Properties predicted by machine learning.

compound	space group	system	method	remark	result
MgIn4As4Se	Cc, No. 9	-	ML-r2SCAN	-	r2SCAN electronic dielectric constant 10.0
BeZnSi2As4	I-4, No. 82	As vacancy (V_As), in the growth that favours it most	ML-r²SCAN with HSE06 band edges	further charges may be stable	formation energy ΔEf with the Fermi level at the center of the bandgap 2.47 eV
Ti3Pb/ZrO2	-	-	ML-r2SCAN	a learned potential made the glass; this method failed a lab check	eWF 3.79 eV
TaFeP	Pnma, No. 62	(1 0 0) slab	an ML model of the study of adsorption in HSE06+D4 (starting from r²SCAN's structures)	-	adsorption energy E_ads of CO calculated using HSE06 with the D4 dispersion correction -2.72 eV
ZnIrTaO6	P4_2nm, No. 102	(1 1 0) slab	ML-r2SCAN	-	ionisation energy 6.50 eV
rhombohedral TlErS2(0001)/rhombohedral Ba2PCl(0001)	-	-	ML-r²SCAN+rVV10	this method failed a lab check	work of separation (WoS) 0.27 J/m2
amorphous Al–Hf–Nb–O (13.2 at.% Al, 10.5 at.% Hf, 10.2 at.% Nb and 66.2 at.% O)	-	-	ML-r2SCAN	a learned potential made the glass	static dielectric constant 15.8
BaCu2SiS4	I222, No. 23	(0 1 0) slab	ML-r²SCAN+rVV10	-	ionisation energy 5.19 eV
SrAuZn2Al	I4mm	-	ML-r²SCAN, quasi-harmonic to first order	-	r²SCAN orientation-averaged coefficient of linear thermal expansion at room temperature 17.3 ppm/K
In3CuAl3Si2	P-62m, No. 189	(11-21) slab	ML-r2SCAN	-	E_surf 0.57 J/m2
Ca3In2Co4Pt8N2	I4/mmm, No. 139	-	ML-r2SCAN	-	compression modulus 155 GPa
Zr2TiNi4Sb4	I-42m	interstitial Sb	ML-HSE06	further charges may be stable	trap level Et − Ev (0/−1) 0.75 eV
1L BiOCl/TaS2 interface	-	-	ML-r²SCAN+rVV10	-	unrelaxed W_sep 0.23 J/m2
La2Nd4In3Co3O18	P2_1/c, No. 14	-	ML-r²SCAN+U	-	effective mass of holes 3.5 m0
amorphous Sr70Y30 oxide	-	-	ML-r²SCAN+rVV10	a learned potential made the glass	gravimetric density 4.56 g/cm³
In7GaTe4Se16	I-4	Ga vacancy	ML-r²SCAN with HSE06 band edges	further charges may be stable	trap level Et − Ev (0/−1) 0.57 eV
Cs2CaThS4	P2/m, No. 10	F dopant on a S site (F_S)	ML-HSE06	further charges may be stable	trap level Et − Ev (+1/0) 3.04 eV
Ti4MnRh5	Pmmm, No. 47	-	ML-r2SCAN	-	ħω_p 3.46 eV
Lu2Fe3CoSi4	C222	neutral Si vacancy, Si-rich	ML-r2SCAN	-	E_form 3.00 eV
Hf32Co7Bi16Rh	I4/mcm, No. 140	-	ML-r2SCAN	-	enthalpy of formation -0.34 eV per atom
Ge3N4	P6_3/m, No. 176	at 300 K	ML-r2SCAN	-	κL (isotopically pure) 70 W/m-K
Y6AgS4	Cmcm	-	ML-HSE06	-	predicted band gap 0.00 eV
CsAcHfS4	P21/m	-	ML-r²SCAN+rVV10	-	electron effective mass 1.04 m0
amorphous Al–Sn–Zn–O (17 at.% Al, 12.6 at.% Sn, 9.9 at.% Zn and 60.6 at.% O)	-	-	ML-r2SCAN	a learned potential made the glass	static dielectric constant 11.9